Learned estimates of DFT results for real and hypothetical materials (not first-principles results):

We ran ML-r2SCAN+rVV10 on LaCa2GaO5 (space group P-1) and found that its predicted band gap is 4.07 eV.
We ran ML-r2SCAN+rVV10 on U2Nb (space group I4/mmm) and found that its predicted band gap is 0.00 eV.